At the ML-r²SCAN+U shifted to the HSE06 gap level, Cr5Hg5W4S6O40 (R-3) shows a n (E ∥ c, λ = 589 nm) of 2.03. At the ML-r²SCAN level, niobium copper silver oxide (NbCu7Ag3O12) (No. 12) shows a reflectance at the dip of 21.8 %.